{"formula": "amorphous SrO–SiO2–Y2O3 (74.2 mol% SrO, 22.7 mol% SiO2, 3.1 mol% Y2O3)", "xc": "an ML model of a learned potential", "density [g/cm³]": 4.14}
{"formula": "Lu3BiSe2", "sg": "P-3m1", "xc": "ML-r²SCAN+rVV10", "shear modulus [GPa]": 41.3}
{"formula": "FeTa2O6", "sg": "Pbcn", "case": "O migration by the vacancy mechanism, charge: -2, path: the easiest", "xc": "ML-r²SCAN+U on a learned potential's paths", "migration barrier [eV]": 1.21}
{"formula": "ScCu2Ga on AlN(000-1)", "xc": "ML-r²SCAN with HSE06 band edges", "remark": "this method failed a lab check", "electron barrier [eV]": 1.57}
{"formula": "Pm-3m NbRh3(111) on Pna21 ZnSiN2(010)", "xc": "ML-r²SCAN+rVV10", "remark": "this method failed a lab check", "work of separation [J/m²]": 3.08}
{"formula": "AsOF (0001) surface", "sg": "R32", "xc": "ML-r²SCAN", "ionization energy [eV]": 6.83}
{"formula": "CaLi3Sr2Cs7I16 (02-21) surface", "sg": "R-3", "xc": "ML-r²SCAN", "surface energy [J/m2]": 0.15}
{"formula": "Bi2Ge3Se6", "sg": "R-3m", "case": "Bi–Ge antisite pair, charge: 0", "xc": "ML-r²SCAN", "energy to exchange two nearby atoms [eV]": -0.07}
{"formula": "Ag(111) on MgWO4(010) (wolframite type)", "xc": "ML-r²SCAN+rVV10 with HSE06 band edges", "electron barrier [eV]": 0.97}
{"formula": "Cu9Si9Ge6As2P19", "sg": "P1", "xc": "ML-r²SCAN+rVV10", "bulk modulus [GPa]": 98}
{"formula": "Gd4Hf3O12", "sg": "P-1", "xc": "ML-r²SCAN", "hole mass [m_e]": 8.4}
{"formula": "RbAuSn3", "sg": "I4mm", "case": "(112) surface", "xc": "ML-r²SCAN", "work function [eV]": 3.62}
{"formula": "WAcO5", "sg": "P21/c", "xc": "ML-HSE", "electronic permittivity": 3.69}
{"formula": "amorphous Si0.74Al0.18Ta0.08O0.98N0.65", "xc": "ML-r²SCAN", "remark": "a learned potential made the glass", "formation energy [eV/atom]": -2.10}
{"formula": "CaLa4Ta6Cu13", "sg": "C2/m", "xc": "ML-r²SCAN", "predicted band gap [eV]": 0.00}
{"formula": "In0.875Al0.125As/ZnTe on InP(001)", "xc": "ML-HSE06+SOC", "remark": "this method failed a lab check", "hole barrier from the first layer into the second [eV]": -0.05}